Calculated results with some random noise added

* 4H-SiC in P63mc, 1NN complex of the Be-on-Si substitution with one B atom in place of a host C atom: approximate HSE06 (remark: B_C–Be_Si(+3) can rearrange into a lower defect; B_C–Be_Si can rearrange into a lower defect) pair binding energy (B_C(+1) + Be_Si(0) + 2 h⁺ → B_C–Be_Si(+3)) 3.25 eV
* monoclinic HfO2, W on the Hf sublattice immediately neighbouring S at a site normally held by O: approximate HSE06 (remark: a level of S_O–W_Hf may be missing) binding energy of the complex formed via S_O(0) + W_Hf(+2) → S_O–W_Hf(+2) 0.34 eV
* wurtzite GaN, nearest-neighbor pair of manganese substituting for gallium and beryllium substituting for gallium: approximate HSE06 transition level below conduction band (0/-1) 1.95 eV
* wurtzite AlN, Ge_i in the 0 charge state: approximate r2SCAN migration barrier (within the (0 0 1) plane) 1.14 eV
* α-Al2O3, Cl on O's site next to Zr on Al's site: approximate HSE06 energy released by the reaction Cl_O(+1) + Zr_Al(-1) → Cl_O–Zr_Al(0) 1.2 eV